Approximate values: calculated results with some random noise added.

Result for O on As's site next to a vacancy of Al in zinc-blende AlAs (F-43m) (remark: v_Al can rearrange into a lower defect), approximate HSE06 level, binding energy of the complex (neutral pair from neutral constituents, energy released on pairing): about 2.25 eV.
The predicted binding energy of the complex (neutral pair from neutral constituents, energy released on pairing) for P on Si's site next to interstitial H in diamond cubic Si (Fd-3m), using approximate HSE06, is about 1.5 eV.
At the approximate HSE06 level, the binding energy of the complex (neutral pair from neutral constituents, energy released on pairing) for a vacancy of S next to a vacancy of W in 2H-WS2 (P63/mmc) is 2.00 eV.
Applied to Cl on O's site next to a vacancy of O in wurtzite ZnO (P63mc), approximate HSE06 gives the binding energy of the complex (neutral pair from neutral constituents, energy released on pairing) as -0.32 eV.
Density functional theory with approximate HSE06 puts the binding energy of the complex (neutral pair from neutral constituents, energy released on pairing) for the Cl–H complex (Cl_O–H_i) in sapphire (Al2O3) at 4.7 eV.
As for the Ca–Ga complex (Ca_Ga–Ga_i) in wurtzite GaN, the binding energy of the complex (neutral pair from neutral constituents, energy released on pairing) with approximate HSE06 comes out at about 4.0 eV.
The approximate HSE06 result for the binding energy of the complex (neutral pair from neutral constituents, energy released on pairing) of the Al–N complex (Al_Si–N_Si) in Si-I is about 1.98 eV.
Entry for the C–Mg complex (C_O–Mg_Hf) in HfO2 (Pca21) (remark: the host may rearrange around Mg_Hf(0)): approximate HSE06 binding energy of the complex (neutral pair from neutral constituents, energy released on pairing) = 5.17 eV.
The approximate HSE06 binding energy of the complex (neutral pair from neutral constituents, energy released on pairing) for an oxygen divacancy (V_O–V_O) in InGaZnO4 (P2/m, ordered alloy) is about -0.3 eV.
According to approximate HSE06, the binding energy of the complex (neutral pair from neutral constituents, energy released on pairing) for the La–vacancy complex (La_Hf–V_O) in ordered Hf0.5Zr0.5O2 (Pc, ordered alloy) equals about 4.54 eV.
In the case of the Zn–vacancy complex (Zn_Ga–V_Ga) in zinc-blende GaP (F-43m) (remark: Zn_Ga–v_Ga(0) can rearrange into a lower defect; the host may rearrange around Zn_Ga–v_Ga(0); Zn_Ga–v_Ga can rearrange into a lower defect; v_Ga can rearrange into a lower defect), the binding energy of the complex (neutral pair from neutral constituents, energy released on pairing) from approximate HSE06 is about 0.6 eV.
